Learned estimates of DFT results for known or invented materials (not simulated directly)

ML-r2SCAN with HSE06 band edges gives O vacancy in CaSi2O5 (space group C2/c) (in the growth that favours it most) (remark: further charges may be stable) a formation energy for E_F in the middle of the band gap of 1.22 eV.

ML-r²SCAN gives Hf₂CsN₃(023) surface (space group Cmc2₁) an ionization potential (IP) of 2.57 eV.

ML-HSE06 predicts that NbAcO₄ (space group P2₁/c) has an estimated bandgap of 5.06 eV.

ML-r2SCAN and r2SCAN+rVV10 gives CaSe (space group Fm-3m) an optical dielectric constant of 5.09.

ML-r2SCAN+rVV10 gives SnSr₃Te₄(011̄5) surface (space group R3m) an ionization potential (IP) of 4.30 eV.

ML-r²SCAN gives Cu₁₇V₂(101̄1) surface (space group R3̄m) a workfunction of 4.52 eV.

ML-r²SCAN gives ZrTiSi (space group P-62m) an incompressibility of 140 GPa.

ML-r²SCAN gives Mo₂Ti₄C₅ (space group C2/m) an estimated bandgap of 0.00 eV.

ML-r2SCAN with hybrid band edges gives the interface between SiO₁.₂₂N₀.₅₂ and GaAs (remark: a learned potential made the glass; this method failed a lab check) a ΔE_c (Si₁O₁.₂₂N₀.₅₂ minus GaAs) of 3.32 eV.

ML-r²SCAN predicts that HfO₂ with a W₃C metal gate (remark: a learned potential made the glass) has a rigid work of separation of 2.45 J m-2.

ML-r2SCAN+rVV10 gives a neutral cobalt vacancy in SnCo₂Ti₂Te (space group I4̄2d) (Co-rich growth conditions) an energy of formation of 2.01 eV.

ML-HSE06 predicts that Sc₂Sr₃O₆ (space group I4/mmm) has a static dielectric constant κ of 22.5.